Task: estimate the ML-r²SCAN result for MgBeO₂ (I4̄2d).
Answer: R (below E_g) 0.069

Q: What does ML-r²SCAN give for Ce₃O₃N₂ (Cm)?
A: The R (below E_g) is 0.236.

Q: What does ML-HSE give for Sr₅In₄O₄S₇ (P1̄)?
A: The R (below E_g) is 0.126.

Q: What does ML-HSE give for CsRbSmYLu₂S₇ (Ccc2)?
A: The R (below E_g) is 0.132.

Task: estimate the ML-HSE result for calcium imide (Pnma).
Answer: R (below E_g) 0.113

Q: What does ML-HSE give for Fe3MoO6 (R3)?
A: The R (below E_g) is 0.203.

Task: estimate the ML-r²SCAN result for Sr₃Ti₂WN₂O₁₅ (I4₁/amd).
Answer: R (below E_g) 0.083

Q: What does ML-HSE give for Tb₃AgSnTe₇ (P6₃)?
A: The R (below E_g) is 0.279.

Q: What does ML-r2SCAN+U and HSE06 give for SrMnAs₃O₇ (Cmme)?
A: The R (below E_g) is 0.088.

Q: What does ML-HSE give for La₂YNb₃GeO₁₃ (C2/c)?
A: The R (below E_g) is 0.128.

Q: What does ML-HSE give for Ba₂Zr₃Se₈ (P4₂/mbc)?
A: The R (below E_g) is 0.210.

Q: What does ML-r²SCAN give for KB₃SeO₇ (P2₁/c)?
A: The R (below E_g) is 0.0562.

Q: What does ML-HSE give for MnGe(AsO3)2 (R-3)?
A: The R (below E_g) is 0.102.

Task: estimate the ML-r2SCAN and HSE06 result for Sc₃In₅O₁₂ (R3̄).
Answer: R (below E_g) 0.112

Task: estimate the ML-r²SCAN result for Pd₁₂Se₉N₈O₃ (Amm2).
Answer: R (below E_g) 0.300

Q: What does ML-HSE give for La₃PaTeO₁₀ (Pmn2₁)?
A: The R (below E_g) is 0.107.

Q: What does ML-HSE give for BaYAgO₃ (Cmcm)?
A: The R (below E_g) is 0.116.

Task: estimate the ML-HSE result for Ba₅Au₂O₈ (I4/mmm).
Answer: R (below E_g) 0.121

Q: What does ML-r²SCAN give for Pb₄Zr₃CO₁₂ (P1)?
A: The R (below E_g) is 0.160.

Q: What does ML-HSE give for Dy(OH)₂Br (P2₁/m)?
A: The R (below E_g) is 0.089.

Task: estimate the ML-r²SCAN result for Cu2MnO4 (I41/a).
Answer: R (below E_g) 0.285

Q: What does ML-r²SCAN give for Pb₄WHf₃O₁₂ (I4mm)?
A: The R (below E_g) is 0.179.

Task: estimate the ML-HSE result for NaYMgWO6 (P21).
Answer: R (below E_g) 0.103

Task: estimate the ML-r²SCAN result for SrWTeO₅F₂ (P2₁/c).
Answer: R (below E_g) 0.094

Q: What does ML-r²SCAN give for Tb₃KPS₇ (P6₃)?
A: The R (below E_g) is 0.165.

Q: What does ML-r2SCAN and r2SCAN+rVV10 give for Ag₂SiTeS₄ (P1)?
A: The R (below E_g) is 0.239.

Q: What does ML-r2SCAN+rVV10 and HSE06 give for CaC₆N₂H₄Br₂ (P2₁)?
A: The R (below E_g) is 0.069.

Q: What does ML-HSE give for Rb3Ga2F9 (P63/mmc)?
A: The R (below E_g) is 0.0309.

Q: What does ML-HSE give for BaNaMgReO₆ (C2/c)?
A: The R (below E_g) is 0.113.

Task: estimate the ML-HSE result for Sr₄Mn₃O₁₀ (Cmce).
Answer: R (below E_g) 0.130

Task: estimate the ML-HSE result for GaSn2F6 (P-1).
Answer: R (below E_g) 0.078

Task: estimate the ML-r²SCAN result for Ag2AuBO4 (I-4).
Answer: R (below E_g) 0.212